Output of a DFT surrogate for real and hypothetical materials

ML-r2SCAN meta-GGA predicts that the Ga2AsP (001)–HfGe2 interface has an interfacial energy γ of 0.25 J/m^2. ML-r2SCAN meta-GGA gives Sc5Si3 on Si(111), with segregated S an interfacial energy γ of -0.15 J/m^2. ML-r2SCAN meta-GGA gives the AlP (001)–Sc3Si5 interface an interfacial energy γ of 0.38 J/m^2. ML-r2SCAN meta-GGA gives the InGaAs2 (110)–Ni2In interface an interfacial energy γ of 0.34 J/m^2. ML-r2SCAN meta-GGA predicts that the AlGaAs2 (001)–TiCu interface has an interfacial energy γ of -0.03 J/m^2. ML-r2SCAN meta-GGA predicts that the InP (110)–PtCoO2 interface has an interfacial energy γ of -1.67 J/m^2. ML-r2SCAN meta-GGA gives the β-Ga2O3 (100)–Ta5As4 interface an interfacial energy γ of 0.41 J/m^2. ML-r2SCAN meta-GGA gives the c-BN (001)–Y5Ge3 interface an interfacial energy γ of 2.81 J/m^2. ML-r2SCAN meta-GGA predicts that the AlGaSb2 (110)–CrP2 interface has an interfacial energy γ of 1.17 J/m^2. ML-r2SCAN meta-GGA predicts that the AlGaN2 (10-10)–Yb3Ge5 interface has an interfacial energy γ of 1.26 J/m^2. ML-r2SCAN meta-GGA predicts that the In2AsP (110)–ScNi2 interface has an interfacial energy γ of -0.03 J/m^2. ML-r2SCAN meta-GGA predicts that the InAs (110)–V2B3 interface has an interfacial energy γ of 1.88 J/m^2. ML-r2SCAN meta-GGA predicts that the Si (110)–TiCu2Al interface, with segregated S has an interfacial energy γ of 0.61 J/m^2. ML-r2SCAN meta-GGA gives the AlAs (001)–PtGe2 interface an interfacial energy γ of 0.70 J/m^2. ML-r2SCAN meta-GGA gives TiC on α-Ga2O3(0001) an interfacial energy γ of -2.69 J/m^2. ML-r2SCAN meta-GGA gives the ZnS (001)–CuAl interface an interfacial energy γ of 0.74 J/m^2. ML-r2SCAN meta-GGA gives the AlGaN2 (000-1)–YPd3 interface an interfacial energy γ of 1.56 J/m^2. ML-r2SCAN meta-GGA predicts that the GaN (000-1)–LaSn3 interface has an interfacial energy γ of 0.92 J/m^2. ML-r2SCAN meta-GGA predicts that WB2 on CdS(10-10) has an interfacial energy γ of 1.58 J/m^2. ML-r2SCAN meta-GGA predicts that the ZnTe (001)–Nb3In interface has an interfacial energy γ of 0.73 J/m^2. ML-r2SCAN meta-GGA gives the 4H-SiC (000-1)–ZrW2 interface an interfacial energy γ of 0.66 J/m^2. ML-r2SCAN meta-GGA gives V3Ir on AlAs(001) an interfacial energy γ of 1.46 J/m^2. ML-r2SCAN meta-GGA predicts that the β-Ga2O3 (010)–HfGe interface has an interfacial energy γ of -1.20 J/m^2. ML-r2SCAN meta-GGA predicts that the O-terminated diamond (001)–C49-TiSi2 interface has an interfacial energy γ of -4.12 J/m^2.